ML-DFT (r2SCAN) gives orthorhombic ZrNb2In (Cmcm) an Im ε_inter at ħω = 5 eV of 10.2.
ML-DFT (r2SCAN) predicts that orthorhombic Pd6Ag (Immm) has an Im ε_inter at ħω = 5 eV of 5.11.
ML-DFT (r2SCAN) predicts that orthorhombic Ag14ZnSn (Amm2) has an Im ε_inter at ħω = 5 eV of 3.75.
ML-DFT (r2SCAN) predicts that Be4RhPd (F-43m) has an Im ε_inter at ħω = 5 eV of 7.74.